Estimated by a model fitted to DFT

ML-estimated HSE gives Hf on Al's site next to W on Al's site in α-Al2O3 (space group R-3c) a complex binding energy (Hf(Al)⁺ + W(Al)³⁺ → (Hf(Al)-W(Al))⁴⁺, energy cost of separating the pair) of -1.25 eV.
ML-predicted HSE predicts that a defect pair of nickel at an interstitial site and a magnesium-on-zirconium substitution in monoclinic ZrO₂ (space group P2₁/c) has a complex binding energy (neutral pair from neutral constituents, energy cost of separating the pair) of 4.42 eV.
surrogate HSE predicts that a defect pair of nickel at an interstitial site and an oxygen substitutional in diamond cubic Si (remark: shallow levels aren't counted) has a (2+/+) thermodynamic transition level above the valence band edge of 0.08 eV.
ML-predicted HSE predicts that a defect pair of a copper-on-indium substitution and a boron-on-indium substitution in zinc-blende InP has a complex binding energy (B(In)⁰ + Cu(In)²⁻ → (B(In)-Cu(In))²⁻, energy cost of separating the pair) of -0.03 eV.
ML-HSE gives Si on Zn's site next to Ti on Zn's site in ZnTe (space group F-43m) a complex binding energy (neutral pair from neutral constituents, energy cost of separating the pair) of 0.29 eV.
ML-HSE predicts that a defect pair of a scandium-on-germanium substitution and a phosphorus-on-oxygen substitution in alpha-quartz GeO₂ (remark: shallow levels aren't counted) has a (0/-) thermodynamic transition level above the valence band edge of 3.71 eV.
ML-predicted HSE predicts that a defect pair of a zinc-on-calcium substitution and a carbon-on-fluorine substitution in alpha-CaF₂ (remark: shallow levels aren't counted) has a (5+/3+) thermodynamic transition level above the valence band edge of 3.08 eV.
estimated r²SCAN predicts that Hf migration by the interstitial mechanism in GaP (space group F-43m) (zinc-blende, charge +4) has a migration barrier of 2.26 eV.
estimated HSE predicts that Al on Hf's site next to interstitial O in monoclinic HfO2 (space group P21/c) (remark: shallow levels aren't counted) has a (+/0) thermodynamic transition level above the valence band edge of 1.38 eV.
estimated HSE gives a defect pair of manganese at an interstitial site and lithium at an interstitial site in zinc-blende GaAs (space group F-43m) (remark: shallow levels aren't counted) a (2+/+) thermodynamic transition level above the valence band edge of 0.6 eV.
surrogate HSE predicts that a defect pair of a rhenium-on-indium substitution and a boron-on-indium substitution in bixbyite In₂O₃ (space group Ia-3) (remark: shallow levels aren't counted) has a (4+/3+) thermodynamic transition level above the valence band edge of 1.39 eV.
ML-r²SCAN predicts that nickel diffusing interstitially in ordered zinc-blende SiGe (space group F-43m) (1+ charge state) has a migration barrier of 0.32 eV.